Surrogate-model predictions

Task: estimate the ML-predicted HSE06 result for interstitial Co next to interstitial N in Si-I.
Answer: binding energy at E_F = mid-gap 1.27 eV

Q: What does estimated HSE06 give for the As_C-Pd_C pair in 3C-SiC [F-43m]?
A: The binding energy of the complex formed via As_C(+1) + Pd_C(-1) → As_C–Pd_C(0) is 0.4 eV.